compound	space group	system	theory	remark	result
SrSiN2	I-42d	-	ML-r²SCAN	-	r2SCAN-BTE orientationally averaged lattice thermal conductivity at 300 K in the isotopically pure limit 9.1 W m⁻¹ K⁻¹
monoclinic Bi<sub>2</sub>CuO<sub>3</sub>(SO<sub>4</sub>)	C2/c	at T = 300 K	ML-r²SCAN	-	lattice thermal conductivity κ<sub>l</sub> in the absence of isotopic disorder 1.22 W m⁻¹ K⁻¹
rhombohedral CaGa<sub>2</sub>Sb<sub>2</sub>(PO<sub>4</sub>)<sub>6</sub>	R-3	-	ML-r2SCAN+U	-	B<sub>0</sub> 77 GPa
interface between Cr(110) and corundum-type Ga<sub>2</sub>O<sub>3</sub>(0001)	-	-	ML-r2SCAN+rVV10	this method failed a lab check	reversible work per unit area to separate the interface into two free surfaces 1.77 J/m^2
amorphous Hf95Cu5 oxide	-	-	ML-r²SCAN	a learned potential made the glass	static dielectric constant ε<sub>0</sub> 19.4
tetragonal CaEuTa<sub>4</sub>O<sub>12</sub>	P-4	-	ML-HSE06	-	predicted bandgap energy 1.52 eV
Fm-3m NbC(100)/I4/mcm CuAl<sub>2</sub>(110), lattice match 2	-	-	ML-r2SCAN+rVV10	this method failed a lab check	work per unit area to separate the interface into two free surfaces 1.84 J/m^2
orthorhombic Mn<sub>2</sub>Al<sub>5</sub>Zn<sub>2</sub>Te<sub>2</sub>Au<sub>8</sub>	Cmmm	(0 1 0) facet	ML-r²SCAN	-	work function Φ 4.58 eV
tetragonal BaLaZr<sub>2</sub>AsO<sub>5</sub>	P4/nmm	-	ML-r²SCAN	-	formation energy from the elements -3.26 eV per atom
cubic Y<sub>2</sub>HgSe<sub>4</sub>	Fd-3m	Se on the Hg site	ML-HSE06	further charges may be stable	(+1/0) CTL above the VBM 0.34 eV
Sr2S(CN2)	Pnma	(100) surface	ML-r²SCAN	-	specific surface energy 0.51 J/m^2
monolayer HfSe2 on Tl(0001)	-	-	ML-r2SCAN+rVV10 with HSE06 band edges	this method failed a lab check	electron barrier height 0.18 eV
Bi(0001) on Sc2Si2O7(111) (thortveitite structure)	-	-	ML-r2SCAN+rVV10	this method failed a lab check	reversible work per unit area to separate the interface into two free surfaces 0.30 J/m^2
ZnBeSi2P4	I-4	O on P's site, in the growth that favours it most	ML-r2SCAN with HSE06 band edges	further charges may be stable	defect formation energy with E<sub>F</sub> halfway between the VBM and CBM 2.69 eV
face-centered cubic elemental rhodium	-	isolated Bi solute atom	ML-r²SCAN	-	heat of solution with respect to the pure elemental solute 0.99 eV
interface between CuAu(101) and PbF<sub>2</sub>(110)	-	-	ML-r2SCAN+rVV10 with HSE06 band edges	-	electron barrier height 2.61 eV
hexagonal Hf<sub>4</sub>C<sub>2</sub>SbP	P-6m2	(10-12) facet	ML-r²SCAN	-	ΔE_S* (r2SCAN) -3.20 eV
rhombohedral Be<sub>4</sub>GeN<sub>4</sub>	R-3	(11-20) facet	ML-r²SCAN	-	E<sub>vac</sub> − E<sub>VBM</sub> 5.35 eV
orthorhombic Ca<sub>3</sub>GeTe<sub>4</sub>	Pmn2<sub>1</sub>	-	ML-r²SCAN	-	shear modulus G 20.5 GPa
CdSb2O6	P42/mnm	-	ML-r2SCAN+U and HSE06	-	high-frequency dielectric constant 4.00
tetragonal Zr<sub>2</sub>Al	I4/mmm	(1 1 2) facet	ML-r²SCAN	-	ΔE_H* (r2SCAN) -1.24 eV
trigonal YSrAg<sub>2</sub>In<sub>2</sub>	P-3m1	-	ML-r²SCAN	-	B<sub>0</sub> 53 GPa
Ca2MgP2	Amm2	-	ML-r2SCAN and r2SCAN+rVV10	-	ε(0) 14.7
rhombohedral LaGa<sub>15</sub>Mo<sub>3</sub>	R3c	-	ML-r²SCAN	-	electron-phonon resistivity at 300 K 75 uOhm cm
Mg3Al2Ga6Ag2	P-6	-	ML-r²SCAN	-	α<sub>V</sub>/3 at 300 K 20.2 ×10⁻⁶ K⁻¹
Fm-3m SrSe(100) covered by Fm-3m Rb<sub>2</sub>Te(110)	-	-	ML-r2SCAN+rVV10 with HSE06 band edges	-	valence-band offset (film minus the substrate) 0.32 eV
RbKPoSe4	Cm	interstitial Cu	ML-r2SCAN with HSE06 band edges	further charges may be stable	(+1/0) CTL above the VBM 1.20 eV
interface between LaSi<sub>2</sub> and ZnS(001)	-	-	ML-r²SCAN	-	specific interface energy γ<sub>i</sub> -0.80 J/m^2
monoclinic CaMoF<sub>6</sub>	C2/m	-	ML-r2SCAN+U	-	electron band mass 12.5 m_0
Ga dissolved in Ir at 600 K	-	-	ML-r²SCAN	-	GB segregation free energy -0.43 eV
rhombohedral V<sub>3</sub>Se<sub>4</sub>	R-3	(2-1-16) facet	ML-r²SCAN	-	r²SCAN adsorption energy of NH<sub>3</sub> -1.11 eV
Ta<sub>71</sub>Si<sub>24</sub>Sb<sub>5</sub> metallic glass (at.%)	-	-	ML-r2SCAN+rVV10	a learned potential made the glass	mass density (ρ) 13.63 g/cm3